Estimated by a model fitted to DFT

We ran ML-estimated r²SCAN+rVV10 on NbIr3(100) on an YScO3(001) substrate (remark: this method failed a lab check: work of separation) and found that its work of separation W_sep is 2.28 J m-2.